Surrogate-model predictions

{"compound": "zinc-blende ZnTe", "system": "Feᵢ migration, charge state +1", "method": "estimated r2SCAN", "migration barrier [eV]": 0.4}
{"compound": "zinc-blende GaAs", "system": "Zrᵢ migration, charge state 0", "method": "ML-HSE06", "migration barrier [eV]": 1.74}
{"compound": "zinc-blende BAs", "system": "Reᵢ migration, charge state 0", "method": "ML-estimated HSE06", "migration barrier [eV]": 2.12}
{"compound": "SiC", "space_group": "F-43m", "system": "W migration by the vacancy mechanism, 3C, on Si's site, paired with a vacancy of Si, charge 0", "method": "estimated r2SCAN", "migration barrier [eV]": 5.41}
{"compound": "ordered crystalline InGaZnO₄", "system": "Wᵢ migration, charge state +2", "method": "ML-predicted HSE06", "migration barrier [eV]": 1.48}
{"compound": "garnet Y₃Al₅O₁₂", "system": "Brᵢ migration, charge state -1", "method": "estimated HSE06", "migration barrier [eV]": 1.04}
{"compound": "GeO2", "space_group": "P3121", "system": "Se migration by the interstitial mechanism, α-quartz, charge +2", "method": "ML-estimated r2SCAN", "migration barrier [eV]": 1.01}
{"compound": "rock-salt MgO", "system": "Mg-vacancy-assisted migration of Mg-site Ti, charge state -2", "method": "ML-r2SCAN", "migration barrier [eV]": 2.48}
{"compound": "bixbyite In₂O₃", "system": "Pᵢ migration, charge state +1", "method": "ML-estimated HSE06", "migration barrier [eV]": 1.6}
{"compound": "wurtzite ZnO", "system": "Pᵢ migration, charge state -1", "method": "ML-predicted r2SCAN", "migration barrier [eV]": 1.12}